orthorhombic BaTiO<sub>3</sub> (100) on top of tetragonal TmOI (001) was studied in ML-r²SCAN+rVV10 with HSE06 band edges (remark: 4f levels left out), where its valence offset (film less substrate) equals -0.01 eV.